{"formula": "Au4Pt5Zn11Sc4", "sg": "#164", "xc": "ML-r²SCAN", "estimated bandgap energy [eV]": 0.00}
{"formula": "ZrY2Te2", "sg": "R-3m", "xc": "ML-r2SCAN+rVV10", "estimated bandgap energy [eV]": 0.00}
{"formula": "CaSn7Nb8O28", "sg": "C2", "xc": "ML-r²SCAN", "estimated bandgap energy [eV]": 2.21}
{"formula": "CrVMn12P8", "sg": "#175", "xc": "ML-LDA", "estimated bandgap energy [eV]": 0.00}